# Learned estimates of DFT results for known or invented materials

At the ML-HSE06 level, a tantalum vacancy (VTa) in Ta$_2$AlInO$_8$ (space group C2/m, No. 12) (remark: further charges may be stable) shows a (0/-1) defect level above the top of the valence band of 1.7 eV.
At the ML-r²SCAN+rVV10 level, Rh(001) in contact with WSi$_2$(001) (molybdenum disilicide type) (remark: this method failed a lab check) shows a work of interfacial separation per unit area of 5.4 J m-2.
At the ML-r²SCAN with HSE06's shift level, amorphous 44.9Al$_2$O$_3$·55.1MgO (remark: a learned potential made the glass; this method failed a lab check) shows a predicted E$_g$ (Tauc) of 5.0 eV.
According to ML-r²SCAN, Ta$_7$VCu$_{20}$Si$_4$ (space group Cm, No. 8) has a predicted band-gap energy of 0.0 eV.
According to ML-r²SCAN+rVV10, In14Bi2Te8Se7S (space group Cc) has a predicted band-gap energy of 0.7 eV.
At the ML-HSE06 with spin–orbit coupling level, the Zn$_x$Cd$_{1-x}$Se (x = 0.4375)–AlAs$_{1-x}$Sb$_x$ (x = 0.375) heterointerface, strained to Zn$_{0.5}$Cd$_{0.5}$Se (001) (remark: this method failed a lab check) shows a valence band offset E$_v$(Zn$_{0.4375}$Cd$_{0.5625}$Se) − E$_v$(AlAs$_{0.625}$Sb$_{0.375}$) of -0.9 eV.
At the ML-r²SCAN level, the (110) surface plane of Mn$_8$Co$_{16}$Si$_7$As (space group Fm$\bar{3}$m, No. 225) shows a surface energy γ of 2.3 J m-2.
At the ML-LDA level, Hf$_{16}$Zr$_8$InGa$_2$N$_{12}$ (space group Cmmm, No. 65) shows a bulk elastic modulus of 199 GPa.
According to ML-r²SCAN, a ZrNi$_3$/AlN(000$\bar{1}$) Schottky junction has an interfacial energy γ of 2.0 J m-2.
At the ML-r²SCAN with HSE06 band edges level, silicon replacing arsenic (SiAs) in SrGa$_2$As$_2$ (space group P2/m, No. 10) (Δμ at the growth limit of lowest defect ΔH$_f$) (remark: further charges may be stable) shows a formation energy ΔE$_f$ with the Fermi level at the center of the bandgap of 0.3 eV.
At the ML-r²SCAN level, SrMg3SnN4 (space group Cm) shows a formation enthalpy of -0.7 eV atom⁻¹.
At the ML-HSE06 level, Ba$_5$Hf$_4$S$_{13}$ (space group I4/mmm, No. 139) shows an electronic contribution to the dielectric constant of 6.7.
According to ML-r²SCAN, TbCoSi (space group P4/nmm, No. 129) has a bulk elastic modulus of 88 GPa.
At the ML-r²SCAN with HSE06's shift level, amorphous Zr42Si29Y20Fe9 oxynitride with 50% N (remark: a learned potential made the glass; this method failed a lab check) shows a predicted E$_g$ (Tauc) of 3.4 eV.
At the ML-r²SCAN+rVV10 with HSE06 band edges level, the orthorhombic TiSi(001)/HfO$_2$(001) (Pbca) interface (remark: this method failed a lab check) shows an n-type SBH of 1.4 eV.
According to ML-r²SCANh, lithium zinc germanate (space group Pmn2$_1$, No. 31) has an electronic contribution to the dielectric constant of 3.0.
According to ML-r²SCAN, Sr$_{12}$Al$_9$Cr$_{10}$Ge$_5$ (space group P$\bar{6}$2m, No. 189) has a G of 31 GPa.
According to ML-r²SCAN, the (100) surface plane of Sr$_2$Mg$_{30}$Co$_2$SbO$_{37}$ (space group C2/m, No. 12) has a valence band maximum below the vacuum level of 3.1 eV.
According to an ML model of a dielectric-dependent hybrid with spin–orbit coupling, the BiAl0.75Sc0.25O3/Ba0.5Ca0.5Hf0.75Ge0.25O3 heterojunction on NaNb0.75Sb0.25O3(001) (remark: this method failed a lab check) has a valence band offset E$_v$(BiAl$_{0.75}$Sc$_{0.25}$O$_3$) − E$_v$(Ba$_{0.5}$Ca$_{0.5}$Hf$_{0.75}$Ge$_{0.25}$O$_3$) of 1.2 eV.
At the ML-r²SCAN level, DyTm3Hg4 (space group Im-3m) (remark: 4f levels left out) shows a predicted band-gap energy of 0.0 eV.
According to ML-r²SCAN+rVV10, C$_3$H$_9$Br$_2$N (space group P2$_1$/c, No. 14) has a G of 5 GPa.
At the ML-HSE06 level, Ta2Cr14InGa7B8 (space group P4mm) shows a predicted band-gap energy of 0.0 eV.
According to ML-r²SCAN, Sr2ZrGeS5 (space group Cmc21) has a formation enthalpy of -1.8 eV atom⁻¹.
At the ML-HSE06 level, Tl3TaSe4 (space group I-43m) shows an electronic contribution to the dielectric constant of 7.0.
At the ML-r²SCAN+rVV10 level, monoclinic Sr$_2$Ru$_3$O$_{10}$(100) on hexagonal NbAu$_2$(10$\bar{1}$0) (remark: this method failed a lab check) shows an interface separation energy of 4.3 J m-2.
According to ML-r²SCAN, Zr$_2$WMn$_3$ (space group R$\bar{3}$m, No. 166) has a ħω_p of 3.2 eV.
At the ML-DD-RSH-CAM level, lithium replacing chromium (LiCr) in KBe$_2$CrF$_8$ (space group R$\bar{3}$, No. 148) (remark: further charges may be stable) shows a (0/-1) defect level above the top of the valence band of 3.9 eV.
According to ML-r²SCAN+rVV10, α-Cr$_2$O$_3$(0001) on cubic CuI(110) (remark: this method failed a lab check) has an interface separation energy of 0.5 J m-2.
According to ML-r²SCAN, Hf10GaGe3Os2 (space group P4/mcc) has a ħω_p of 2.3 eV.
According to ML-r²SCAN, amorphous Fe53Zn47 (remark: a learned potential made the glass; the modulus is about 15% above a fully relaxed glass's) has a modulus of elasticity of 105 GPa.
At the ML-r²SCAN level, Li$_3$NpO$_4$(OH)$_2$·2H$_2$O (space group P2$_1$/c, No. 14) shows a formation enthalpy of -1.8 eV atom⁻¹.
At the ML-r²SCAN with HSE06 band edges level, a ScPd/O-terminated diamond(111) Schottky junction (remark: this method failed a lab check) shows an n-type SBH of 4.0 eV.